Surrogate-model predictions

| formula | space group | case | method | charge-conserving binding energy for v_Hf(+1) + Na_i(+1) → v_Hf–Na_i(+2) [eV] |
|---|---|---|---|---|
| monoclinic HfO2 | P21/c | vacancy on the Hf sublattice directly beside interstitial Na | ML-predicted HSE06 | 1.48 |